Surrogate-model predictions

surrogate r2SCAN+rVV10 predicts that the HfMo2 (100) [Fd-3m]/LaCuO3 (10-14) [R-3c] interface has a separation work of 5.6 J m-2.
surrogate r2SCAN+rVV10 predicts that the Pt3Si (110) [C2/m]/MgO2H2 (0001) [P-3m1] interface (remark: this method failed a lab check: work of separation) has a separation work of 0.5 J m-2.
surrogate r2SCAN+rVV10 predicts that the cadmium selenide (110) [F-43m]/gadolinium orthogallate (001) [Pnma] interface has a separation work of 0.7 J m-2.
surrogate r2SCAN+rVV10 predicts that the molybdenum dioxide (010) [P2_1/c]/cadmium (0001) [P6_3/mmc] interface has a separation work of 0.7 J m-2.
surrogate r2SCAN+rVV10 gives the sodium (110) [Im-3m]/lead fluoride (110) [Fm-3m] interface (remark: this method failed a lab check: work of separation) a separation work of 0.6 J m-2.
surrogate r2SCAN+rVV10 gives the magnesium diboride (10-11) [P6/mmm]/SnF3 (110) [Fm-3m] interface (remark: this method failed a lab check: work of separation) a separation work of 2 J m-2.
surrogate r2SCAN+rVV10 gives P-3m1 MgO2H2(0001) on Pm-3m KMgF3(100) a separation work of 0.4 J m-2.
surrogate r2SCAN+rVV10 gives I4/mcm Ta2B(101) on P-3m1 MgI2(0001) (remark: this method failed a lab check: work of separation) a separation work of 0.6 J m-2.
surrogate r2SCAN+rVV10 gives the Nb4N5 (100) [I4/m]/Th2N2Te (101) [I4/mmm] interface (remark: this method failed a lab check: work of separation) a separation work of 2 J m-2.
surrogate r2SCAN+rVV10 predicts that P63/mmc Ru(10-10) on P42/mnm RuO2(100) has a separation work of 3.1 J m-2.
surrogate r2SCAN+rVV10 gives an Al3Sc (111) coating on Ga-terminated Ti2GaC (0001) (remark: this method has passed no lab check, and failed one on pairs that react) an ideal work of separation (W_sep) of 2.5 J m-2.
surrogate r2SCAN+rVV10 gives Im-3m Fe(110) on Imm2 Cu2GeTe3(010) a separation work of 1.8 J m-2.
surrogate r2SCAN+rVV10 gives the titanium monosilicide (001) [Pnma]/copper gallium sulfide (101) [I-42d] interface (remark: this method failed a lab check: work of separation) a separation work of 1.3 J m-2.
surrogate r2SCAN+rVV10 predicts that the cesium lead bromide (100) [Pm-3m]/magnesium selenide (100) [Fm-3m] interface has a separation work of 0.4 J m-2.
surrogate r2SCAN+rVV10 predicts that the ruthenium dioxide (101) [P4_2/mnm]/boron phosphide (110) [F-43m] interface (remark: this method failed a lab check: work of separation) has a separation work of 3.2 J m-2.
surrogate r2SCAN+rVV10 gives the V2B3 (010) [Cmcm]/LiRhO2 (0001) [R-3m] interface (remark: this method failed a lab check: work of separation) a separation work of 1.5 J m-2.